Sc2SnO5 [C2/m], temperature: 300
functional: ML-r²SCAN
isotopically pure average lattice thermal conductivity at 300 K (r2SCAN, BTE): 7 W/(m·K)

HgCdMgS<sub>3</sub> [#9], T/K = 300
functional: ML-r2SCAN+rVV10
phonon thermal conductivity of the isotopically pure crystal: 1.2 W/(m·K)

SnBiSbO<sub>6</sub> [#149]
functional: ML-r²SCAN
isotopically pure average lattice thermal conductivity at 300 K (r2SCAN, BTE): 6 W/(m·K)

CaGeTe<sub>2</sub> [#166], T/K = 300
functional: ML-r²SCAN
phonon thermal conductivity of the isotopically pure crystal: 1.2 W/(m·K)

Al<sub>4</sub>RaO<sub>7</sub> [#31], T/K = 300
functional: ML-r²SCAN
phonon thermal conductivity of the isotopically pure crystal: 2.6 W/(m·K)

Mo<sub>3</sub>Bi<sub>2</sub>Ga<sub>10</sub>IO<sub>22</sub> [#10], T/K = 300
functional: ML-r²SCAN
phonon thermal conductivity of the isotopically pure crystal: 5 W/(m·K)

Ca<sub>2</sub>Sr<sub>2</sub>As<sub>2</sub>O [#139], T/K = 300
functional: ML-r2SCAN+rVV10
phonon thermal conductivity of the isotopically pure crystal: 5 W/(m·K)

Dy<sub>2</sub>OS<sub>2</sub> [#14], T/K = 300
functional: ML-r²SCAN
phonon thermal conductivity of the isotopically pure crystal: 4 W/(m·K)

ordered Cd<sub>0.2</sub>Hg<sub>0.8</sub>Te [#82], temperature: 300
functional: ML-r²SCAN
isotopically pure average lattice thermal conductivity at 300 K (r2SCAN, BTE): 0.6 W/(m·K)

Zn<sub>3</sub>AlB<sub>6</sub>PS<sub>12</sub> [#47], T/K = 300
functional: ML-r2SCAN+rVV10
phonon thermal conductivity of the isotopically pure crystal: 15 W/(m·K)

BPSe<sub>4</sub> [#112], T/K = 300
functional: ML-r2SCAN+rVV10
phonon thermal conductivity of the isotopically pure crystal: 4 W/(m·K)

CdSeO<sub>3</sub> [#62], temperature: 300
functional: ML-r²SCAN
isotopically pure average lattice thermal conductivity at 300 K (r2SCAN, BTE): 3.2 W/(m·K)

MnMoS4 [P-6m2], at 300 K
functional: ML-r2SCAN+rVV10
phonon thermal conductivity of the isotopically pure crystal: 69 W/(m·K)

MgGe<sub>2</sub>S<sub>5</sub> [#51], temperature: 300
functional: ML-r²SCAN
isotopically pure average lattice thermal conductivity at 300 K (r2SCAN, BTE): 7 W/(m·K)

CoCuO<sub>2</sub> [#131], T/K = 300
functional: ML-r2SCAN+rVV10
phonon thermal conductivity of the isotopically pure crystal: 37 W/(m·K)

VUK<sub>2</sub>P<sub>2</sub>S<sub>10</sub> [#4], T/K = 300
functional: ML-r²SCAN
phonon thermal conductivity of the isotopically pure crystal: 0.5 W/(m·K)